Read every value below as a machine-learned estimate of what the stated method would give, not as a calculation or measurement. Some random noise has been added.

The ML-r2SCAN interfacial dopant segregation energy for the Ni_i defect at the plane of contact between VGe2 and Si(110) (remark: an idealized interface) is about -1.59 eV.
The ML-r2SCAN prediction for the segregation energy (best interface site versus semiconductor bulk, negative values favour pile-up) of the Li_i defect sitting between the Y5Ge3 film and the Si(111) surface (remark: an idealized interface) is about -0.4 eV.
[ML-HSE06] The pair binding strength (energy by which the neutral pair lies below its separate neutral constituents) for the nearest-neighbour pair of the Na interstitial and substitutional F on the Ge site in SiGe is about 1.8 eV.
What does ML-HSE06 give for the defect-pair binding energy (all species neutral, positive for attraction) of one P atom in place of a host O atom and the B interstitial on neighbouring sites in GeO2 (P3121)? about 4.0 eV.
What does ML-r2SCAN give for the segregation energy (negative when the best interface site is more stable than a site inside the semiconductor) of a single As atom replacing Si in the interfacial region of Ti3Ir (relaxed from COD 1537950)/Si(110) (remark: an idealized interface)? -0.7 eV.
Checked the ML-r2SCAN interfacial work of separation for the interface between Rh(111) and CuAl2-type Ni2B(101) containing S at 8.6 atoms per nm² (remark: not checked against measurements) and got 1.5 J/m2.
With ML-HSE06, the incremental binding energy (separate cluster and interstitial minus the combined complex, all neutral) for interstitial S held at the vacancy-dopant cluster Mg3V in germanium is 4.6 eV.
